Estimates from a network trained on simulations for materials that may not exist

| compound | functional | Schottky barrier Φ_n [eV] |
|---|---|---|
| Ce (001) in contact with β-silicon nitride-structured Si3N4 (0001) | ML-r²SCAN+rVV10 with HSE06 band edges | 3.24 |
| V (110) in contact with ZnO (11−20) | ML-r²SCAN+rVV10 with HSE06 band edges | -0.31 |
| Rh(001) on MgF2(101) (rutile structure) | ML-r²SCAN+rVV10 with HSE06 band edges | 3.67 |
| Re (0001) in contact with KTaO3 (110) | ML-r²SCAN+rVV10 with HSE06 band edges | -0.20 |
| Zn (0001) in contact with Li-terminated LiAlO2 (101) | ML-r²SCAN+rVV10 with HSE06 band edges | 2.55 |
| Au (001) in contact with NaCl (001) | ML-r²SCAN+rVV10 with HSE06 band edges | 3.48 |
| Al3Sc(111) on TiO2(101) (rutile structure) | ML-r²SCAN+rVV10 with HSE06 band edges | 0.33 |
| Ce (001) in contact with HfSiO4 (100) | ML-r²SCAN+rVV10 with HSE06 band edges | 1.91 |
| Pb (111) in contact with SrHfO3 (001) | ML-r²SCAN+rVV10 with HSE06 band edges | 2.07 |
| CuZn(110) on Y2SiO5(001) (X2 oxyorthosilicate structure) | ML-r²SCAN+rVV10 with HSE06 band edges | 3.22 |
| Cu (001) in contact with Na2O (111) | ML-r²SCAN+rVV10 with HSE06 band edges | 2.47 |
| Ti(0001) on Mg-ended KMgF3(001) (cubic perovskite structure) | ML-r²SCAN+rVV10 with HSE06 band edges | 3.09 |
| Ag (001) in contact with BeO (11−20) | ML-r²SCAN+rVV10 with HSE06 band edges | 4.81 |
| Rh (111) in contact with KCl (001) | ML-r²SCAN+rVV10 with HSE06 band edges | 2.91 |
| Tl(0001) on MgTiO3(0001) (ilmenite structure) | ML-r²SCAN+rVV10 with HSE06 band edges | 1.63 |
| Ti(0001) on MoO3(100) (molybdite structure) | ML-r²SCAN+rVV10 with HSE06 band edges | 0.48 |